Machine-learning estimates, not calculations

compound	theory	remark	work per unit area to separate the interface into two free surfaces [J m-2]
Fd-3m SrPd2(100) on I-42m Ag2ZnSnS4(001)	ML-r2SCAN+rVV10	this method failed a lab check: work of separation	2